These calculated values have been blurred a little, so none is exact

With approximate HSE06, we obtain for a complex of N at an O site and Ta at a Hf site in HfO2 (space group Pca21) (remark: some electrons of N_O–Ta_Hf(-6) may be the host's own; N_O–Ta_Hf(-6) may not be converged; some electrons of Ta_Hf(-5) may be the host's own; Ta_Hf(-5) may not be converged) an association energy for N_O(-1) + Ta_Hf(-5) → N_O–Ta_Hf(-6) of -0.42 eV. With approximate HSE06, we obtain for the O vacancy paired with interstitial H in α-Al2O3 (space group R-3c) a binding energy (positive if they attract) (v_O(-2) + H_i(-1) → v_O–H_i(-3)) of 0.52 eV.